Estimates for ideal, clean interfaces

formula  method  remark  work of separation [J/m²]
Pm-3m LaZn(111) on P6/mmm La10Si8O3(10-10)  ML-predicted r²SCAN+rVV10  -  1.91
P6222 NbSi2(10-10) on Pm-3m Pd3Sn(100)  ML-predicted r²SCAN+rVV10  -  4.1
P-421m BaSe3(100) on P63/mmc WS2(0001)  ML-predicted r²SCAN+rVV10  -  0.24
P6/mmm NdGa2(0001) on I4/mmm Ba2ZrS4(001)  ML-predicted r²SCAN+rVV10  this method failed a lab check: work of separation  1.34
Fm-3m YH<sub>2</sub>(111)/P6<sub>3</sub>/mmc VP(10-10) interface  ML-predicted r²SCAN+rVV10  -  1.79
Cmcm TlI(001)/Fm-3m Li<sub>2</sub>Te(111) interface  ML-predicted r²SCAN+rVV10  -  0.32
P6<sub>3</sub>/mmc Be(0001)/Cmce Ga(001) interface  ML-predicted r²SCAN+rVV10  -  1.87
Pm-3m ScPd<sub>3</sub>(100)/Fm-3m LaTe(100) interface  ML-predicted r²SCAN+rVV10  -  2.4
Mg(0001) on GeO2(100) (rutile structure)  ML-predicted r²SCAN+rVV10  this method failed a lab check: a work of adhesion's change between two substrates  2.12
Fd-3m YNi<sub>2</sub>(100)/Fm-3m YSe(100) interface  ML-predicted r²SCAN+rVV10  -  1.66
Fm-3m Rb<sub>2</sub>Se(111)/Fd-3m Mg<sub>2</sub>GeO<sub>4</sub>(111) interface  ML-predicted r²SCAN+rVV10  -  1.44
Pbcn FeAl3Si2(100) on I4/mmm La2BiO2(103)  ML-predicted r²SCAN+rVV10  -  1.34
P6<sub>3</sub>/mmc Nb<sub>2</sub>GaC(0001)/P2<sub>1</sub>/c LaVO<sub>4</sub>(010) interface  ML-predicted r²SCAN+rVV10  this method failed a lab check: work of separation  2.07
Pm-3m FeNi<sub>3</sub>(100)/P4<sub>2</sub>/mnm MnF<sub>2</sub>(100) interface  ML-predicted r²SCAN+rVV10  this method failed a lab check: work of separation  1.08
Pmmn Cu3Ge(100) on P63/mmc Os(10-11)  ML-predicted r²SCAN+rVV10  -  4.21
Cmcm Y<sub>3</sub>Ge<sub>4</sub>(001)/R-3m Ba<sub>3</sub>Nb<sub>2</sub>O<sub>8</sub>(0001) interface  ML-predicted r²SCAN+rVV10  this method failed a lab check: work of separation  1.09
Immm Ti<sub>3</sub>B<sub>4</sub>(001)/Cmcm Pd<sub>3</sub>S(111) interface  ML-predicted r²SCAN+rVV10  -  4.64
I4/mmm Ba2ZrO4(001) on P42/mnm MgTa2O6(100)  ML-predicted r²SCAN+rVV10  -  0.48
I41/amd Mo2N(001) on Fm-3m PbS(110)  ML-predicted r²SCAN+rVV10  this method failed a lab check: work of separation  1.55
Pmmn Ag<sub>3</sub>Sn(100)/Fd-3m LaNi<sub>2</sub>(111) interface  ML-predicted r²SCAN+rVV10  -  2
R-3m NaInS2(10-14) on Fm-3m KCl(100)  ML-predicted r²SCAN+rVV10  -  0.27
P6<sub>3</sub>/mmc Pt<sub>2</sub>B(10-10)/P4/mmm MnPd(110) interface  ML-predicted r²SCAN+rVV10  -  3.34
P4/mmm TiAlN<sub>2</sub>(001) [rock salt (100)]/Fm-3m Co<sub>2</sub>MnGe(111) interface  ML-predicted r²SCAN+rVV10  -  3.81
SrHfO<sub>3</sub>(001) covered by Os(0001)  ML-predicted r²SCAN+rVV10  this method failed a lab check: a work of adhesion's change between two substrates  1.47